Properties predicted by machine learning for real and hypothetical materials (not calculations)

When Cl2 Hg1 [Iba2] is calculated with ML-r²SCAN+rVV10 and r²SCAN, the size of hydrostatic d is 1.75 pC/N.
We ran ML-r²SCAN+rVV10 and r²SCAN on HfTe5 [Cm] and found that its size of hydrostatic d is 16.46 pC/N.